Machine-learning estimates, not calculations

{"compound": "Cmce P(010) on Fm-3m SrS(100)", "method": "surrogate r2SCAN+rVV10", "work of separation (WoS) [J m-2]": 0.5}
{"compound": "C2/m Nb2Se(001) on Fm-3m Ir2P(111)", "method": "surrogate r2SCAN+rVV10", "work of separation (WoS) [J m-2]": 2.1}
{"compound": "Fm-3m Ni(111) with a P6₃/mmc Tl(10-10) overlayer", "method": "surrogate r2SCAN+rVV10", "work of separation (WoS) [J m-2]": 2.2}
{"compound": "Fm-3m SrSe(100) with an Im-3m Cs(100) overlayer", "method": "surrogate r2SCAN+rVV10", "remark": "this method failed a lab check: work of separation", "work of separation (WoS) [J m-2]": 0.2}